Estimates for ideal, clean interfaces

[surrogate r2SCAN+rVV10] rhombohedral AlF3(11-20) with an orthorhombic HfSi(001) overlayer (remark: this method failed a lab check: work of separation): ideal work of separation (W_sep) = 0.7 J m⁻²
[surrogate r2SCAN+rVV10] tetragonal Ca4Sb2O(001) with a cubic Ag(111) overlayer (remark: this method failed a lab check: work of separation): ideal work of separation (W_sep) = 1 J m⁻²
[surrogate r2SCAN+rVV10] hexagonal MoP(10-10) with a cubic HoRh(110) overlayer: ideal work of separation (W_sep) = 3.4 J m⁻²
[surrogate r2SCAN+rVV10] cubic RhSi(111) with a cubic Nb(100) overlayer: ideal work of separation (W_sep) = 4.7 J m⁻²
[surrogate r2SCAN+rVV10] trigonal CaMg2As2(10-11) with a trigonal ZrSe2(0001) overlayer: ideal work of separation (W_sep) = 0.5 J m⁻²
[surrogate r2SCAN+rVV10] NaTaO3(010) (orthorhombic perovskite type) with a Ni(001) overlayer (remark: this method failed a lab check: a work of adhesion's change between two substrates): separation work = 0.8 J m⁻²
[surrogate r2SCAN+rVV10] trigonal BaZnO2(10-12) with a cubic Cu3TaTe4(100) overlayer: ideal work of separation (W_sep) = 0.9 J m⁻²
[surrogate r2SCAN+rVV10] TiSi(210) (FeB type) with a Pd(111) overlayer (remark: this method has passed no lab check, and failed one on pairs that react): separation work = 4.1 J m⁻²
[surrogate r2SCAN+rVV10] trigonal La2O2Se(0001) with a cubic Mg2Ge(111) overlayer: ideal work of separation (W_sep) = 0.9 J m⁻²
[surrogate r2SCAN+rVV10] orthorhombic BeO2H2(101) with a cubic Ir(111) overlayer (remark: this method failed a lab check: work of separation): ideal work of separation (W_sep) = 0.7 J m⁻²
[surrogate r2SCAN+rVV10] Y-terminated YB2(11−21) (aluminium diboride type) with a Ca(001) overlayer (remark: this method has passed no lab check, and failed one on pairs that react): separation work = 1.3 J m⁻²
[surrogate r2SCAN+rVV10] C2/m CuAl(10-1) on Pnnm FeP2(010) (remark: this method failed a lab check: work of separation): ideal work of separation (W_sep) = 2.3 J m⁻²
[surrogate r2SCAN+rVV10] cubic MgAl2O4(111) with a hexagonal BaNiO3(10-10) overlayer: ideal work of separation (W_sep) = 2.3 J m⁻²
[surrogate r2SCAN+rVV10] orthorhombic OsSb2(010) with a hexagonal ZrB2(10-11) overlayer (remark: this method failed a lab check: work of separation): ideal work of separation (W_sep) = 2.3 J m⁻²
[surrogate r2SCAN+rVV10] hexagonal CdSe(10-10) with a cubic TiRu(100) overlayer (remark: this method failed a lab check: work of separation): ideal work of separation (W_sep) = 1.9 J m⁻²
[surrogate r2SCAN+rVV10] trigonal SrSb2O6(10-11) with a tetragonal ZnSnSb2(110) overlayer: ideal work of separation (W_sep) = 0.8 J m⁻²